ML estimates for real and hypothetical materials (not first-principles results)

With ML-r2SCAN, we obtain for ZnSnP2 in P-4m2 a vibrational contribution to the free energy at 1000 K of -340 meV/atom.

With ML-r²SCAN+rVV10, we obtain for CsYS$_2$ in P$\bar{1}$, no. 2 a vibrational contribution to the free energy at 1000 K of -424 meV/atom.

Calculations on Y$_2$Sc$_2$Ge$_6$Ir$_7$ in P$\bar{3}$m1, no. 164 with ML-r2SCAN yield a vibrational contribution to the free energy at 1000 K of -405 meV/atom.

With ML-r2SCAN, we obtain for AgTi2S4 in Fd-3m a vibrational contribution to the free energy at 1000 K of -350 meV/atom.

With ML-r2SCAN, we obtain for Sm$_{10}$Mn$_{13}$C$_{18}$ in Pbca, no. 61 a vibrational contribution to the free energy at 1000 K of -241 meV/atom.

Calculations on CaCdGe$_2$As$_4$ in I$\bar{4}$, no. 82 with ML-r²SCAN+rVV10 yield a vibrational contribution to the free energy at 1000 K of -433 meV/atom.

Calculations on Ti6Fe16Si7 in P-3c1 with ML-r2SCAN yield a vibrational contribution to the free energy at 1000 K of -273 meV/atom.

Calculations on Y$_3$ErS$_2$O$_4$ in P2$_1$/c, no. 14 with ML-r2SCAN yield a vibrational contribution to the free energy at 1000 K of -274 meV/atom.

Calculations on BaCo4GaO7 in P1 with ML-r²SCAN+U yield a vibrational contribution to the free energy at 1000 K of -265 meV/atom.

With ML-r²SCAN+rVV10, we obtain for La$_2$SiBr$_2$ in P$\bar{3}$m1, no. 164 a vibrational contribution to the free energy at 1000 K of -469 meV/atom.

With ML-r²SCAN+rVV10, we obtain for CsPb2Br5 in I4/mcm a vibrational contribution to the free energy at 1000 K of -600 meV/atom.

Calculations on Ba2ZnSbP in Cmc21 with ML-r²SCAN+rVV10 yield a vibrational contribution to the free energy at 1000 K of -491 meV/atom.

With ML-r²SCAN+rVV10, we obtain for NGe3 in Cm a vibrational contribution to the free energy at 1000 K of -311 meV/atom.

With ML-r2SCAN, we obtain for Lu$_3$Nb$_4$InO$_{16}$ in P2$_1$2$_1$2, no. 18 a vibrational contribution to the free energy at 1000 K of -219 meV/atom.

Calculations on Cu3Cr8SnS16 in R3m with ML-r2SCAN yield a vibrational contribution to the free energy at 1000 K of -298 meV/atom.

With ML-r2SCAN, we obtain for YIr$_2$ in Fd$\bar{3}$m, no. 227 a vibrational contribution to the free energy at 1000 K of -455 meV/atom.

Calculations on Ga$_2$GeBr$_8$ in C2/m, no. 12 with ML-r²SCAN+rVV10 yield a vibrational contribution to the free energy at 1000 K of -532 meV/atom.

Calculations on HfMnO$_4$ in P2/c, no. 13 with ML-r2SCAN yield a vibrational contribution to the free energy at 1000 K of -181 meV/atom.

With ML-r2SCAN, we obtain for K$_2$SrF$_4$ in Pbam, no. 55 a vibrational contribution to the free energy at 1000 K of -368 meV/atom.

Calculations on YPt$_5$Sn$_2$ in P$\bar{3}$c1, no. 165 with ML-r2SCAN yield a vibrational contribution to the free energy at 1000 K of -497 meV/atom.

With ML-r2SCAN, we obtain for NaSc2Cu3O8 in P41212 a vibrational contribution to the free energy at 1000 K of -200 meV/atom.

Calculations on Hf$_2$FeNiBi$_2$ in P$\bar{4}$3m, no. 215 with ML-r2SCAN yield a vibrational contribution to the free energy at 1000 K of -421 meV/atom.

With ML-r2SCAN, we obtain for RaV2SiO8 in P-3 a vibrational contribution to the free energy at 1000 K of -197 meV/atom.

Calculations on MgSn(NH3)2(OH)6 in P-1 with ML-r²SCAN+rVV10 yield a vibrational contribution to the free energy at 1000 K of 31 meV/atom.